# ML estimates for real and hypothetical materials (not calculations)

formula	symmetry	functional	static dielectric constant
Sr<sub>3</sub>Lu<sub>4</sub>O<sub>9</sub>	R3, rhombohedral	ML-r2SCAN0	15.2